Machine-learning estimates, not calculations

P63mc Ru7B3(10-10) on Pm-3n Mo3Si(100) by surrogate r2SCAN+rVV10 -> ideal work of separation (W_sep) 5.49 J/m²
Cu3Au-type NbIr3 (111)/413 MAX phase AlTi4N3 (0001) interface by surrogate r2SCAN+rVV10 -> ideal work of separation (W_sep) 5.85 J/m²
P6/mmm TiB2(0001) on Pnma FeB(001) by surrogate r2SCAN+rVV10 -> ideal work of separation (W_sep) 5.64 J/m²
tetragonal Zr3Te (110)/cubic SiGe (110) interface by surrogate r2SCAN+rVV10 (remark: this method failed a lab check: work of separation) -> ideal work of separation (W_sep) 4.04 J/m²